Task: estimate the ML-r²SCAN+D4 result for tetragonal Hf₂NAs₂ in I4/mmm, #139.
Answer: E_form -1.12 eV atom⁻¹